Mg2ZnMo4N2O16F8 (P-1); ML-r2SCAN+rVV10 shifted to the HSE06 gap; Abbe number (νd) 25.7
KC2S2N5 (P-1); ML-r2SCAN shifted to the HSE06 gap; Abbe number (νd) 13.4
LiVO3·H2O (P21/m); ML-r2SCAN+rVV10 shifted to the HSE06 gap; Abbe number (νd) 25.4
Ba2Lu2VF12 (P-1); ML-r2SCAN+U shifted to the HSE06 gap; Abbe number (νd) 82